ML-r2SCAN+rVV10 predicts that amorphous In58Ga39Sn3 oxide (remark: a learned potential made the glass) has a mass density ρ_m of 6.3 g/cm3.

ML-r2SCAN+D3 predicts that amorphous Si–As–Sb (14 at.% Si, 10 at.% As and 76 at.% Sb) (remark: a learned potential made the glass) has a formation energy per atom of 0.0 eV/atom.